Estimates for ideal, clean interfaces

estimated r2SCAN+rVV10 predicts that orthorhombic NbB (010) on tetragonal NaMgAs (101) (remark: this method failed a lab check: work of separation) has an interface separation energy of 1.6 J/m^2.
estimated r2SCAN+rVV10 predicts that L12 ScRh3 (110) on orthorhombic InS (010) (remark: this method failed a lab check: work of separation) has an interface separation energy of 2.8 J/m^2.
estimated r2SCAN+rVV10 predicts that Fm-3m Tl2PtCl6(110) on Fm-3m NaH(100) has an interface separation energy of 0.3 J/m^2.
estimated r2SCAN+rVV10 predicts that hexagonal LaGa2 (0001) on hexagonal AlN (11-20) (remark: this method failed a lab check: work of separation) has an interface separation energy of 2 J/m^2.